Rough figures, taken from calculations and perturbed at random

approximate HSE06 gives the La-Sc pair (La(Zr)–Sc(Hf)) in HZO (space group Pc) (ordered alloy) a transition level above valence band (0/-2) of 1.38 eV.
approximate HSE06 gives the F-S pair (F(O)–S(O)) in beta-gallia a transition level above valence band (+3/+1) of 1.04 eV.